Machine-learning estimates, not calculations

compound, functional, remark, work of separation per unit area [J m⁻²]
Fd-3m MgCu2(111) on P63/mmc Ta3AlC2(0001), ML-r²SCAN+rVV10, -, 4.1
LiGa(100) [Fd-3m]/SiS2(010) [Ibam] interface, ML-r²SCAN+rVV10, this method failed a lab check: work of separation, 0.26
WP2(021) [Cmc21]/LuVO4(110) [I41/amd] interface, ML-r²SCAN+rVV10, this method failed a lab check: work of separation, 0.51
TiC(100) [Fm-3m]/HoHg(111) [Pm-3m] interface, ML-r²SCAN+rVV10, -, 2.2